AlN/In0.25Al0.75N, (10−10) orientation, at the in-plane lattice constant of Al0.1875Ga0.8125N by ML-HSE06+SOC (remark: this method failed a lab check) => CBO (In0.25Al0.75N relative to AlN) -1.20 eV
In0.25Ga0.75As0.3125P0.6875/In0.5Al0.25Ga0.25P on InP(001) by ML-HSE06+SOC (remark: this method failed a lab check) => CBO (In0.5Al0.25Ga0.25P relative to In0.25Ga0.75As0.3125P0.6875) 0.28 eV
GaN/In0.0625Ga0.9375N, (0001) orientation, at the in-plane lattice constant of Al0.75Ga0.25N by ML-HSE06+SOC (remark: this method failed a lab check) => CBO (In0.0625Ga0.9375N relative to GaN) -0.20 eV
AlAs0.875P0.125/ZnS0.1875Se0.8125, (001) orientation, at the in-plane lattice constant of GaAs by ML-HSE06+SOC (remark: this method failed a lab check) => CBO (ZnS0.1875Se0.8125 relative to AlAs0.875P0.125) -0.08 eV
Si0.25Ge0.75/Si0.78125Ge0.15625Sn0.0625, (110) orientation, at the in-plane lattice constant of InP by ML-HSE06+SOC (remark: this method failed a lab check) => CBO (Si0.78125Ge0.15625Sn0.0625 relative to Si0.25Ge0.75) -0.05 eV
Si0.125Ge0.875/Ge on Si0.03Ge0.97(001) by ML-HSE06+SOC (remark: this method failed a lab check) => CBO (Ge relative to Si0.125Ge0.875) -0.02 eV
AlAs0.875P0.125/InP, (001) orientation, at the in-plane lattice constant of GaSb by ML-HSE06+SOC (remark: this method failed a lab check) => CBO (InP relative to AlAs0.875P0.125) -0.26 eV
In0.625Al0.375As/InAs0.1875P0.8125, (001) orientation, at the in-plane lattice constant of GaAs by ML-HSE06+SOC (remark: this method failed a lab check) => CBO (InAs0.1875P0.8125 relative to In0.625Al0.375As) -0.18 eV
InAs/In0.625Al0.375P0.375Sb0.625, (001) orientation, at the in-plane lattice constant of GaSb by ML-HSE06+SOC (remark: this method failed a lab check) => CBO (In0.625Al0.375P0.375Sb0.625 relative to InAs) 0.95 eV
In0.25Al0.75As/AlAs0.375Sb0.625, (001) orientation, at the in-plane lattice constant of In0.625Al0.375As by ML-HSE06+SOC (remark: this method failed a lab check) => CBO (AlAs0.375Sb0.625 relative to In0.25Al0.75As) 0.19 eV
In0.125Al0.5625Ga0.3125N/Al0.3125Ga0.6875N on In0.3125Ga0.6875N(0001) by ML-HSE06+SOC (remark: this method failed a lab check) => CBO (Al0.3125Ga0.6875N relative to In0.125Al0.5625Ga0.3125N) 0.02 eV
In0.375Ga0.625As/Al0.25Ga0.75As0.875Sb0.125, (001) orientation, at the in-plane lattice constant of In0.375Ga0.625As by ML-HSE06+SOC (remark: this method failed a lab check) => CBO (Al0.25Ga0.75As0.875Sb0.125 relative to In0.375Ga0.625As) 0.44 eV
Al0.6875Ga0.3125P0.8125Sb0.1875/In0.875Al0.125As on Zn0.6875Cd0.3125Se(001) by ML-HSE06+SOC (remark: this method failed a lab check) => CBO (In0.875Al0.125As relative to Al0.6875Ga0.3125P0.8125Sb0.1875) -0.42 eV
Al0.125Ga0.875N/Mg0.125Zn0.875O, (0001) orientation, at the in-plane lattice constant of In0.25Ga0.75N by ML-HSE06+SOC (remark: this method failed a lab check) => CBO (Mg0.125Zn0.875O relative to Al0.125Ga0.875N) -0.26 eV
In0.1875Al0.8125As/In0.5Al0.5As on InP(001) by ML-HSE06+SOC (remark: this method failed a lab check) => CBO (In0.5Al0.5As relative to In0.1875Al0.8125As) -0.25 eV
InAs/InSb, (110) orientation, at the in-plane lattice constant of GaAs by ML-HSE06+SOC (remark: this method failed a lab check) => CBO (InSb relative to InAs) 0.14 eV
Zn0.25Cd0.75Se/Al0.375Ga0.625As, (001) orientation, at the in-plane lattice constant of In0.125Al0.875As by ML-HSE06+SOC (remark: this method failed a lab check) => CBO (Al0.375Ga0.625As relative to Zn0.25Cd0.75Se) 0.79 eV
InP0.875Sb0.125/In0.4375Al0.5625As0.875Sb0.125, (001) orientation, at the in-plane lattice constant of GaSb by ML-HSE06+SOC (remark: this method failed a lab check) => CBO (In0.4375Al0.5625As0.875Sb0.125 relative to InP0.875Sb0.125) 0.30 eV
In0.9375Ga0.0625As/Al0.625Ga0.375As0.6875Sb0.3125 on InP(001) by ML-HSE06+SOC (remark: this method failed a lab check) => CBO (Al0.625Ga0.375As0.6875Sb0.3125 relative to In0.9375Ga0.0625As) 1.09 eV
AlP0.6875Sb0.3125/In0.6875Al0.3125As, (001) orientation, at the in-plane lattice constant of GaAs by ML-HSE06+SOC (remark: this method failed a lab check) => CBO (In0.6875Al0.3125As relative to AlP0.6875Sb0.3125) -0.11 eV
Hg0.625Mg0.375Te/Hg0.625Zn0.375Te, (001) orientation, at the in-plane lattice constant of MgTe by ML-HSE06+SOC (remark: this method failed a lab check) => CBO (Hg0.625Zn0.375Te relative to Hg0.625Mg0.375Te) -0.18 eV
In0.8125Ga0.1875As/Al0.25Ga0.75As0.375P0.625, (001) orientation, at the in-plane lattice constant of AlAs0.5P0.5 by ML-HSE06+SOC (remark: this method failed a lab check) => CBO (Al0.25Ga0.75As0.375P0.625 relative to In0.8125Ga0.1875As) 0.74 eV
Al0.125Ga0.875As/Al0.4375Ga0.5625As0.25Sb0.75, (110) orientation, at the in-plane lattice constant of Ge by ML-HSE06+SOC (remark: this method failed a lab check) => CBO (Al0.4375Ga0.5625As0.25Sb0.75 relative to Al0.125Ga0.875As) -0.07 eV
In0.5625Al0.4375As/In0.5Al0.375Ga0.125As, (001) orientation, at the in-plane lattice constant of InAs0.4375P0.5625 by ML-HSE06+SOC (remark: this method failed a lab check) => CBO (In0.5Al0.375Ga0.125As relative to In0.5625Al0.4375As) -0.08 eV